Estimates for ideal, clean interfaces

surrogate r2SCAN+rVV10 run on Bi(0001) on OsO2(110) (rutile structure) (remark: this method has passed no lab check, and failed one on pairs that react) finished: work of interfacial separation per unit area = 0.98 J m-2
surrogate r2SCAN+rVV10 run on Pm-3m ScAl3(100) on C2 Ni5Ge3(100) finished: interface separation energy = 3.68 J m-2
surrogate r2SCAN+rVV10 run on Pnma Ni2Si(001) on a Pm-3n Mo3Ge(100) substrate finished: interface separation energy = 4.58 J m-2
surrogate r2SCAN+rVV10 run on Fd-3m LiGa(111) on an Im-3m Ta(110) substrate finished: interface separation energy = 2.23 J m-2
surrogate r2SCAN+rVV10 run on Pnma BaBr2(001) on a P-3m1 SrZn2P2(0001) substrate finished: interface separation energy = 0.42 J m-2
surrogate r2SCAN+rVV10 run on P-3m1 PdTe2(0001) on P63/m Ti3Se4(10-10) finished: interface separation energy = 1.17 J m-2
surrogate r2SCAN+rVV10 run on Fd-3m Co3O4(100) on a Fm-3m LiF(100) substrate finished: interface separation energy = 0.84 J m-2
surrogate r2SCAN+rVV10 run on Fm-3m ThP(100) on a Fm-3m Co2MnSn(100) substrate finished: interface separation energy = 3.48 J m-2